According to ML-r2SCAN+rVV10 with HSE06 band edges, KH(110)/t-HfO2(001) has a valence band offset Ev(KH) − Ev(HfO2) of 1.96 eV.
At the ML-r2SCAN+rVV10 with HSE06 band edges level, NaCl(100)/GeAsSe(001) shows a valence band offset Ev(NaCl) − Ev(GeAsSe) of -1.55 eV.
At the ML-r2SCAN+rVV10 with HSE06 band edges level, HfS3(001)/SrCu2O2(100) shows a valence band offset Ev(HfS3) − Ev(SrCu2O2) of -0.79 eV.
According to ML-r2SCAN+rVV10 with HSE06 band edges, MgSe2(100)/GaP(100) has a valence band offset Ev(MgSe2) − Ev(GaP) of -0.22 eV.
At the ML-r2SCAN+rVV10 with HSE06 band edges level, Mg3Sb2(10-11)/Ba2ZnN2(110), lattice match 3 shows a valence band offset Ev(Mg3Sb2) − Ev(Ba2ZnN2) of 1.14 eV.
According to ML-r2SCAN+rVV10 with HSE06 band edges, YI3(0001)/BP(111)B, lattice match 2 has a valence band offset Ev(YI3) − Ev(BP) of -1.03 eV.
According to ML-r2SCAN+rVV10 with HSE06 band edges, HfSe2(0001)/GaSb(111)A, lattice match 2 has a valence band offset Ev(HfSe2) − Ev(GaSb) of -0.87 eV.
According to ML-r2SCAN+rVV10 with HSE06 band edges, ZnGeAs2(110)/RbCl(100) has a valence band offset Ev(ZnGeAs2) − Ev(RbCl) of 2.38 eV.